A fitted model's guesses for real and hypothetical materials (not simulated directly)

When Ba₇PtB₆O₁₈ (R3̄) (temp. 300 K) is calculated with ML-r2SCAN meta-GGA, the median group speed of heat-conducting phonon modes is 2.16 km/s.
When AsSeCl (P2₁/c) is calculated with ML-r²SCAN + SOC, the valence-band spin splitting Δ_v is 0.00 meV.